Surrogate-model predictions

At the ML-predicted r²SCAN+rVV10 level, a film of fcc palladium(110) on tetragonal Ir3Si(110) shows a work of separation W_sep of 4.44 J m⁻².
According to ML-predicted r²SCAN+rVV10, P2/c ScTaO4(110) on R-3c LaAlO3(10-14) has a work of separation W_sep of 2.23 J m⁻².
At the ML-predicted r²SCAN+rVV10 level, Pbam Y4C5(100) on P6/mmm YGa2(11-20) shows a work of separation W_sep of 1.47 J m⁻².
According to ML-predicted r²SCAN+rVV10, a film of columbite magnesium niobate (100) on palmierite-type barium orthovanadate (0001) has a work of separation W_sep of 1.58 J m⁻².
At the ML-predicted r²SCAN+rVV10 level, a film of fluorite-type nickel disilicide (111) on cubic TmAu(110) shows a work of separation W_sep of 2.61 J m⁻².
At the ML-predicted r²SCAN+rVV10 level, P63/mmc Ti(10-11) on I41md TaAs(101) shows a work of separation W_sep of 4.32 J m⁻².
According to ML-predicted r²SCAN+rVV10, a film of tetragonal tantalum arsenide (103) on AlB2-type yttrium disilicide (11-20) has a work of separation W_sep of 1.61 J m⁻².
According to ML-predicted r²SCAN+rVV10, a film of tetragonal NbPd3(001) on orthorhombic copper antimony disulfide (001) (remark: this method failed a lab check: work of separation) has a work of separation W_sep of 2.36 J m⁻².
At the ML-predicted r²SCAN+rVV10 level, P-6m2 WC(10-11) on Pm-3m YPd3(111) shows a work of separation W_sep of 3.35 J m⁻².
At the ML-predicted r²SCAN+rVV10 level, a film of orthorhombic strontium hafnate (010) on tetragonal bismuth oxyiodide (001) shows a work of separation W_sep of 0.49 J m⁻².
At the ML-predicted r²SCAN+rVV10 level, a film of orthorhombic Pt2Ge3(100) on hexagonal tantalum diboride (0001) shows a work of separation W_sep of 3.74 J m⁻².
At the ML-predicted r²SCAN+rVV10 level, Pm-3m AuZn(111) on P63/mmc NiSb(10-11) shows a work of separation W_sep of 2.37 J m⁻².
According to ML-predicted r²SCAN+rVV10, P43212 Cu2S(101) on P-4m2 InGaP2(100) [zincblende (110)] has a work of separation W_sep of 0.8 J m⁻².
At the ML-predicted r²SCAN+rVV10 level, a film of cubic vanadium dihydride (111) on cubic lanthanum aluminate (110) (remark: this method failed a lab check: work of separation) shows a work of separation W_sep of 1.23 J m⁻².
At the ML-predicted r²SCAN+rVV10 level, a film of β-WP2(010) on rhombohedral RbErS2(10-11) (remark: this method failed a lab check: work of separation) shows a work of separation W_sep of 0.6 J m⁻².
At the ML-predicted r²SCAN+rVV10 level, P4/mbm Nb3B2(100) on Pm-3m LiTl(100) shows a work of separation W_sep of 2.1 J m⁻².
According to ML-predicted r²SCAN+rVV10, a film of tetragonal tantalum dioxide (100) on hexagonal indium nitride (10-10) (remark: this method failed a lab check: work of separation) has a work of separation W_sep of 1.72 J m⁻².
According to ML-predicted r²SCAN+rVV10, a film of CsCl-type NdHg(110) on α-Al(100) has a work of separation W_sep of 1.95 J m⁻².
According to ML-predicted r²SCAN+rVV10, P6222 CrSi2(10-10) on R-3m CdCN2(01-12) has a work of separation W_sep of 1.51 J m⁻².
According to ML-predicted r²SCAN+rVV10, a film of hexagonal niobium nitride (10-12) on hexagonal InGaO3(10-12) (remark: this method failed a lab check: work of separation) has a work of separation W_sep of 3.43 J m⁻².
At the ML-predicted r²SCAN+rVV10 level, a film of cubic ZrRu(111) on tetragonal barium titanate (210) (remark: this method failed a lab check: work of separation) shows a work of separation W_sep of 2.22 J m⁻².
At the ML-predicted r²SCAN+rVV10 level, a film of cubic HoTl(100) on body-centered tetragonal indium(110) shows a work of separation W_sep of 2.08 J m⁻².
According to ML-predicted r²SCAN+rVV10, P63/mcm Y5Si3(0001) on R-3c Al2O3(0001) (remark: this method failed a lab check: work of separation) has a work of separation W_sep of 2.7 J m⁻².
At the ML-predicted r²SCAN+rVV10 level, Fm-3m Au(111) on R-3 MnTiO3(01-12) (remark: this method failed a lab check: work of separation) shows a work of separation W_sep of 0.92 J m⁻².
According to ML-predicted r²SCAN+rVV10, Fm-3m PrH2(110) on Pnma ZrPtGe(100) has a work of separation W_sep of 2.22 J m⁻².
According to ML-predicted r²SCAN+rVV10, a film of D88 pentatitanium trisilicide (0001) on rhombohedral PdCoO2(0001) has a work of separation W_sep of 5.68 J m⁻².
According to ML-predicted r²SCAN+rVV10, P63/mmc ZrNi3(10-10) on Pna21 ZnGeN2(100) (remark: this method failed a lab check: work of separation) has a work of separation W_sep of 3.24 J m⁻².
At the ML-predicted r²SCAN+rVV10 level, a film of tetragonal Ba3In2O6(001) on orthorhombic thorium disulfide (100) shows a work of separation W_sep of 0.39 J m⁻².
At the ML-predicted r²SCAN+rVV10 level, a film of tetragonal Pt3Ge(101) on tetragonal pentamolybdenum trisilicide (110) shows a work of separation W_sep of 4.09 J m⁻².
According to ML-predicted r²SCAN+rVV10, Pm-3m SrTiO3(100) on Pnma CaSnO3(010) has a work of separation W_sep of 2.99 J m⁻².
According to ML-predicted r²SCAN+rVV10, P42/mnm TiO2(110) on P63mc AlN(0001)A has a work of separation W_sep of 1.53 J m⁻².
According to ML-predicted r²SCAN+rVV10, a film of β′-TaRu(110) on tetragonal BaNb4O6(100) has a work of separation W_sep of 3.8 J m⁻².